ML estimates for possibly hypothetical materials (not first-principles results):

Compound, Method, Electron barrier [eV]
La(111)/rutile-structured ZnF2(110) stack, ML-r2SCAN+rVV10 with HSE06 band edges, 0.65
Fe(110)/Ga2O3(100) (β-gallia type) stack, ML-r2SCAN+rVV10 with HSE06 band edges, 0.34
Re(0001)/matlockite-structured LaOCl(001) stack, ML-r2SCAN+rVV10 with HSE06 band edges, 1.70
V(110)/GeO2(110) (rutile type) stack, ML-r2SCAN+rVV10 with HSE06 band edges, 0.45
Ag(001) on GaN(10−10) (wurtzite structure), ML-r2SCAN+rVV10 with HSE06 band edges, 1.41
CuAu(101) on LaAlO3(10−14) (rhombohedral perovskite structure), ML-r2SCAN+rVV10 with HSE06 band edges, 1.84
Sn(100)/X1 oxyorthosilicate-structured La2SiO5(−101) stack, ML-r2SCAN+rVV10 with HSE06 band edges, 2.78
Zr(0001) on BiOCl(001) (matlockite structure), ML-r2SCAN+rVV10 with HSE06 band edges, 0.30
Ag(111) on Ga2O3(11−20) (corundum structure), ML-r2SCAN+rVV10 with HSE06 band edges, 0.59
Ni(001) on Li3PO4(010) (lithiophosphate structure), ML-r2SCAN+rVV10 with HSE06 band edges, 4.11
TiAl(101) on Ga2O3(01−12) (corundum structure), ML-r2SCAN+rVV10 with HSE06 band edges, 0.51
Ni(001)/Ga2O3(01−12) (corundum type) stack, ML-r2SCAN+rVV10 with HSE06 band edges, 1.41
RuAl(110)/thortveitite-structured Y2Si2O7(110) stack, ML-r2SCAN+rVV10 with HSE06 band edges, 2.42
Ta(110)/fluorite-structured ThO2(111) stack, ML-r2SCAN+rVV10 with HSE06 band edges, 1.75
Sn(100) on YOF(0001) (rhombohedral oxyfluoride structure), ML-r2SCAN+rVV10 with HSE06 band edges, 3.10
Cu(001)/rock salt-structured LiF(110) stack, ML-r2SCAN+rVV10 with HSE06 band edges, 5.94